Estimates for ideal, clean interfaces

CsPbBr$_3$(100) (Pm$\bar{3}$m) with a CrN(100) (Fm$\bar{3}$m) overlayer was studied in surrogate r2SCAN+rVV10, where its work of separation equals 0.69 J/m².
Fm-3m LaH2(110) on P42/mnm SnO2(110) was studied in surrogate r2SCAN+rVV10 (remark: this method failed a lab check: work of separation), where its work of separation equals 2.33 J/m².
Within surrogate r2SCAN+rVV10, Pm-3m CoGa(110) on P-3m1 CaMg2N2(10-11) (remark: this method failed a lab check: work of separation) is found to have a work of separation of 1.02 J/m².
Within surrogate r2SCAN+rVV10, C(0001) (P6$_3$/mmc) with a TiN(100) (Fm$\bar{3}$m) overlayer is found to have a work of separation of 0.57 J/m².
Within surrogate r2SCAN+rVV10, BiO$_2$(100) (C2/c) with a La$_4$Ti$_3$O$_{12}$(10$\bar{1}$4) (R$\bar{3}$) overlayer is found to have a work of separation of 1.27 J/m².
Within surrogate r2SCAN+rVV10, Fd-3m LaRh2(111) on Pm-3m Cu3Au(111) is found to have a work of separation of 2.81 J/m².
ZrO$_2$(101) (P4$_2$/nmc) with an AlAs(110) (F$\bar{4}$3m) overlayer was studied in surrogate r2SCAN+rVV10, where its work of separation equals 1.12 J/m².
Within surrogate r2SCAN+rVV10, CsAuCl$_3$(001) (I4/mmm) with a Si(100) (Fd$\bar{3}$m) overlayer is found to have a work of separation of 0.44 J/m².
Within surrogate r2SCAN+rVV10, HoRh(110) (Pm$\bar{3}$m) with a Pd(110) (Fm$\bar{3}$m) overlayer is found to have a work of separation of 3.9 J/m².
AgCl(110) (Fm$\bar{3}$m) with a MoN(10$\bar{1}$0) (P6$_3$mc) overlayer was studied in surrogate r2SCAN+rVV10 (remark: this method failed a lab check: work of separation), where its work of separation equals 1.74 J/m².
Within surrogate r2SCAN+rVV10, Fe(110) on ZrO2(001) (tetragonal zirconia structure) (remark: this method failed a lab check: a work of adhesion's change between two substrates) is found to have a work of separation of 1.82 J/m².
Fm-3m Co2FeAl(111) on P63/mmc ZrNi3(10-10) was studied in surrogate r2SCAN+rVV10, where its work of separation equals 4.2 J/m².
Within surrogate r2SCAN+rVV10, Hf$_2$Si(101) (I4/mcm) with a Ta$_2$C(0001) (P$\bar{3}$m1) overlayer is found to have a work of separation of 4.28 J/m².
Within surrogate r2SCAN+rVV10, HfMo$_2$(111) (Fd$\bar{3}$m) with a Cu(110) (Fm$\bar{3}$m) overlayer is found to have a work of separation of 3.89 J/m².
Within surrogate r2SCAN+rVV10, KN$_3$(112) (I4/mcm) with a Rh(100) (Fm$\bar{3}$m) overlayer (remark: this method failed a lab check: work of separation) is found to have a work of separation of 0.82 J/m².
Within surrogate r2SCAN+rVV10, Rh(001) bonded to Ni$_2$B(112) (remark: this method has passed no lab check, and failed one on pairs that react) is found to have a work of separation of 4.62 J/m².
Within surrogate r2SCAN+rVV10, Cu$_2$ZnSiTe$_4$(001) (I$\bar{4}$2m) with a CsF(100) (Fm$\bar{3}$m) overlayer is found to have a work of separation of 0.4 J/m².
Within surrogate r2SCAN+rVV10, Im-3m K(100) on Fm-3m HfC(100) is found to have a work of separation of 0.55 J/m².
Within surrogate r2SCAN+rVV10, CaS(100) (Fm$\bar{3}$m) with a Ta$_2$B(101) (I4/mcm) overlayer (remark: this method failed a lab check: work of separation) is found to have a work of separation of 1.3 J/m².
Within surrogate r2SCAN+rVV10, Al$_4$C$_3$(0001) (R$\bar{3}$m) with a Fe$_3$Si(111) (Fm$\bar{3}$m) overlayer (remark: this method failed a lab check: work of separation) is found to have a work of separation of 2.54 J/m².
Within surrogate r2SCAN+rVV10, Fm-3m Au(111) on Pm-3m CsCl(110) (remark: this method failed a lab check: work of separation) is found to have a work of separation of 0.44 J/m².
HfN(100) (Fm$\bar{3}$m) with a BaNbO$_3$(100) (Pm$\bar{3}$m) overlayer was studied in surrogate r2SCAN+rVV10, where its work of separation equals 1.69 J/m².
Within surrogate r2SCAN+rVV10, CaZnF$_4$(101) (I4$_1$/a) with a NbB$_2$(0001) (P6/mmm) overlayer (remark: this method failed a lab check: work of separation) is found to have a work of separation of 2.01 J/m².
Ti$_3$AlN(110) (Pm$\bar{3}$m) with a Rh(100) (Fm$\bar{3}$m) overlayer was studied in surrogate r2SCAN+rVV10, where its work of separation equals 5.96 J/m².
FeAs$_2$(001) (Pnnm) with a PtSn$_2$(111) (Fm$\bar{3}$m) overlayer was studied in surrogate r2SCAN+rVV10 (remark: this method failed a lab check: work of separation), where its work of separation equals 1.54 J/m².
P21/m ZrSe3(001) on Pmc21 AlInN2(100) [wurtzite (11-20)] was studied in surrogate r2SCAN+rVV10, where its work of separation equals 0.49 J/m².
NdPt$_2$(110) (Fd$\bar{3}$m) with a Nb$_3$Sn(110) (Pm$\bar{3}$n) overlayer was studied in surrogate r2SCAN+rVV10, where its work of separation equals 4.71 J/m².
MoB$_2$(10$\bar{1}$1) (R$\bar{3}$m) with a Zr(10$\bar{1}$0) (P6$_3$/mmc) overlayer was studied in surrogate r2SCAN+rVV10, where its work of separation equals 5.06 J/m².
Fm-3m SrF2(110) on Fm-3m KBr(110) was studied in surrogate r2SCAN+rVV10, where its work of separation equals 0.36 J/m².
Within surrogate r2SCAN+rVV10, Sc(0001) on PbWO4(101) (scheelite structure) (remark: this method failed a lab check: a work of adhesion's change between two substrates) is found to have a work of separation of 2.48 J/m².
Li$_2$O(111) (Fm$\bar{3}$m) with an YPt$_3$(111) (Pm$\bar{3}$m) overlayer was studied in surrogate r2SCAN+rVV10 (remark: this method failed a lab check: work of separation), where its work of separation equals 1.12 J/m².
HgCdTe$_2$(100) (P$\bar{4}$m2) [zincblende (110)] with a CaH$_2$(100) (Pnma) overlayer was studied in surrogate r2SCAN+rVV10, where its work of separation equals 0.65 J/m².